Task: estimate the ML-r²SCAN result for Tl15Al7Lu2Rb7F49 [#2].
Answer: hole effective mass mh* 11.5 m_0

Q: What does ML-r2SCAN+rVV10 give for K4O5S [#36]?
A: The hole effective mass mh* is 11.2 m_0.

Q: What does ML-r2SCAN+rVV10 give for ordered Cs0.5K0.5OH [#12]?
A: The hole effective mass mh* is 6.0 m_0.

Task: estimate the ML-r²SCAN result for half-Heusler BiNiDy.
Answer: hole effective mass mh* 0.270 m_0

Q: What does ML-r²SCAN give for CeSbO3(WO3) [P-1]?
A: The hole effective mass mh* is 42 m_0.

Task: estimate the ML-r²SCAN result for K2Zr6O13 [C2/m].
Answer: hole effective mass mh* 8.7 m_0

Q: What does ML-r²SCAN give for AlBaGe5O2N7 [#1]?
A: The hole effective mass mh* is 2.55 m_0.

Q: What does ML-HSE06 with spin-orbit coupling where it matters, averaged at 300 K, over all directions give for Cu2SnGeS4 [I-42m] (carriers: holes)?
A: The average hole effective mass (HSE06) is 0.65 m_0.